Machine-learning estimates, not calculations

compound; symmetry; case; method; remark; transition level above valence band (+1/0) [eV]
4H-SiC; P63mc; Cl on Si's site next to Ga on Si's site; surrogate HSE; shallow levels aren't counted; 1.69